Properties predicted by machine learning for materials that may not exist (not calculations).

[ML-r2SCAN] Gd11Pr5O24 (space group C2) (remark: without LO-TO splitting): highest-frequency Γ mode without LO–TO splitting = 560 cm⁻¹